| Compound | Symmetry | Case | Functional | Remark | Result |
|---|---|---|---|---|---|
| Mn5AgTePt5Se11 | #216 | - | ML-r²SCAN | - | E 49.6 GPa |
| KNaGeF6 | #62 | - | ML-r²SCAN | - | electron effective mass for density of states calculations 0.64 mₑ |
| Cs3MnBr5 | I4/mcm | - | ML-r2SCAN+U+rVV10 shifted to the HSE06 gap | - | absorption threshold for vertical transitions at α = 1 μm⁻¹ 5.01 eV |
| a-Al-La-Hf-Y-O-N (cation ratio Al:La:Hf:Y = 55:32:8:5, N/(N+O) = 0.23) | - | - | ML-r2SCAN+rVV10 | a learned potential made the glass | average cation coordination number 5.18 |
| MgIn2Br8 | #15 | - | ML-r²SCAN | - | vibrational free energy at 50 K 19.4 meV/atom |
| MgRu6Al6 | #71 | - | ML-r²SCAN | - | plasma frequency along the direction where it is highest 4.65 eV |
| Po3PdSe2S2 | Cm | - | ML-r2SCAN+rVV10 and r2SCAN | - | maximum e33 over all directions 1.30 C/m² |
| Pb(SbF4)2 | #126 | - | ML-HSE06+D3 | - | volumetric mass density 5.73 g/cm^3 |
| Ti2TaPbC2 | P63/mmc | - | ML-r²SCAN | - | spectral reflectance R(λ) at 450 nm 45.2 % |
| (100)-oriented Zn2Si3As4P surface | #198 | - | ML-r²SCAN | - | predicted surface gap 0.56 eV |
| Sr2Ca2SnI4 | #6 | - | ML-r2SCAN+rVV10 shifted to the HSE06 gap | - | double refraction for 589 nm light 0.67 |
| ordered Ta0.2Nb0.8V | #123 | - | ML-r²SCAN | - | D(EF) 1.21 per eV per atom |
| LiGaAs2O7 | #5 | - | ML-HSE | - | index of refraction (n) 1.75 |
| Ti5In2FeIr3 | #65 | - | ML-r²SCAN | - | Im ε_inter at ħω = 1 eV 33.3 |
| Sc4SnS8 | F-43m | - | ML-r²SCAN | - | maximum energy harvesting figure of merit 0.27 GPa |
| Sr4Zn2Fe9Sn2Pd3 | #194 | - | ML-r²SCAN | - | ε′(633 nm) -1.6 |
| LiYNiMo3Se2O13 | #156 | - | ML-r2SCAN+U | - | AU 1.37 |
| Nb2MnAl5 | #129 | - | ML-r²SCAN | - | spectral reflectance R(λ) at 650 nm 53.8 % |
| (110)-oriented BiAl2N3 surface | #36 | from the bulk band edges | ML-HSE | - | electron affinity χ 2.74 eV |
| P-3m1 Cs2PtC2(10-10)/Fd-3m C(100) junction, coincidence cell 2 | - | - | ML-r2SCAN+rVV10 with HSE06 band edges | - | ΔEc (Cs2PtC2 relative to C) -1.72 eV |
| Ba6IrGa | #6 | - | ML-r²SCAN | - | stiffness matrix element C11 17 GPa |
| SbBiCu2O2Se2 | #99 | - | ML-r²SCAN | - | max. longitudinal piezo voltage constant g 36 mV m/N |
| O9H9Cl3 | #2 | - | ML-r2SCAN+rVV10 | - | splitting of the top two valence bands 0.057 eV |
| Si0.875Sn0.125/ZnS0.1875Se0.75Te0.0625 on GaAs(110) | - | - | ML-HSE06 with spin–orbit coupling | - | predicted bandgap of ZnS0.1875Se0.75Te0.0625 2.16 eV |